Values estimated by a neural network:

[ML-r2SCAN+rVV10] tetragonal BeGeTe2 (I-42d), (101) surface: estimated surface band gap = 0.48 eV
[ML-r2SCAN+U+rVV10] monoclinic K6PuSbCl12 (Pc): B/G = 2.14